Surrogate-model predictions

TaN(100) [Fm-3m]/KDyS2(10-11) [R-3m] was studied in ML-r2SCAN+rVV10 (remark: this method failed a lab check: work of separation), where its work of separation equals 0.77 J/m².

Within ML-r2SCAN+rVV10, the W(110)–rutile-structured GeO2(110) interface (remark: this method failed a lab check: a work of adhesion's change between two substrates) is found to have a work of separation of 2.13 J/m².

Hf2Si(001) [I4/mcm]/Ta2Se(001) [P4/nmm] was studied in ML-r2SCAN+rVV10, where its work of separation equals 2.05 J/m².

P42/mnm MnF2(110) on Fm-3m Rb2PtCl6(110) was studied in ML-r2SCAN+rVV10, where its work of separation equals 0.36 J/m².

RuAl(100) [Pm-3m]/Ba3P14(010) [P21/c] was studied in ML-r2SCAN+rVV10 (remark: this method failed a lab check: work of separation), where its work of separation equals 4.01 J/m².

Within ML-r2SCAN+rVV10, the Pb(111)–N-ended tungsten carbide-structured TaN(0001) interface (remark: this method has passed no lab check, and failed one on pairs that react) is found to have a work of separation of 1.61 J/m².

P-3m1 BaMg2As2(0001) on F-43m CuCl(100) was studied in ML-r2SCAN+rVV10, where its work of separation equals 1.06 J/m².

Within ML-r2SCAN+rVV10, YSi2(11-20) [P6/mmm]/LaSn3(111) [Pm-3m] is found to have a work of separation of 1.27 J/m².

Fm-3m Xe(111) on Fm-3m HfO2(111) was studied in ML-r2SCAN+rVV10, where its work of separation equals 0.19 J/m².

Y2C3(100) [I-43d]/AlInAs2(001) [P-4m2] [zincblende (100)] was studied in ML-r2SCAN+rVV10 (remark: this method failed a lab check: work of separation), where its work of separation equals 1.96 J/m².

LiCl(100) [Fm-3m]/LiF(100) [Fm-3m] was studied in ML-r2SCAN+rVV10, where its work of separation equals 0.21 J/m².

Within ML-r2SCAN+rVV10, Ir4Si5(10-1) [P21/m]/RuAl(111) [Pm-3m] is found to have a work of separation of 4.59 J/m².

NbSe2(0001) [P63/mmc]/Ni2Si(100) [Pnma] was studied in ML-r2SCAN+rVV10, where its work of separation equals 1.7 J/m².

ScSb(100) [Fm-3m]/YCu5(0001) [P6/mmm] was studied in ML-r2SCAN+rVV10, where its work of separation equals 2.09 J/m².

Within ML-r2SCAN+rVV10, Pnnm CuSe2(010) on I-42m Cu2ZnSiTe4(110) (remark: this method failed a lab check: work of separation) is found to have a work of separation of 0.38 J/m².

FeSn(0001) [P6/mmm]/Ti2C(111) [Fd-3m] was studied in ML-r2SCAN+rVV10, where its work of separation equals 4.16 J/m².

Pnma InSbS3(001) on I4/mmm Sr3Ti2O7(001) was studied in ML-r2SCAN+rVV10, where its work of separation equals 0.41 J/m².

Pt(100) [Fm-3m]/Ti2C(100) [Fd-3m] was studied in ML-r2SCAN+rVV10, where its work of separation equals 4.98 J/m².

Within ML-r2SCAN+rVV10, the Pb(111)–Mo2N(101) interface (remark: this method has passed no lab check, and failed one on pairs that react) is found to have a work of separation of 1.7 J/m².

Within ML-r2SCAN+rVV10, VTc(110) [Pm-3m]/BaBiO3(10-1) [C2/m] (remark: this method failed a lab check: work of separation) is found to have a work of separation of 3.72 J/m².

Within ML-r2SCAN+rVV10, KMgF3(100) [Pm-3m]/MnO2(100) [P42/mnm] is found to have a work of separation of 0.95 J/m².

Fm-3m K2SiF6(110) on Cmce BaSiN2(010) was studied in ML-r2SCAN+rVV10, where its work of separation equals 0.37 J/m².

Y3Ge5(010) [Fdd2]/TaAs2(20-1) [C2/m] was studied in ML-r2SCAN+rVV10, where its work of separation equals 1.82 J/m².

PtSe2(0001) [P-3m1]/LaGa2(10-11) [P6/mmm] was studied in ML-r2SCAN+rVV10, where its work of separation equals 1.04 J/m².